# Predictions of a model fitted to DFT for real and hypothetical materials (not simulated directly)

When BaFe2Te2S2 [Cccm] is calculated with ML-r²SCAN and r²SCAN+rVV10, the ion-clamped dielectric constant is 8.4.
We ran ML-r²SCAN+rVV10 on tetragonal IrO2(110) deposited on rhombohedral GaF3(10-14) (remark: this method failed a lab check) and found that its work of separation W_sep is 2.00 J/m2.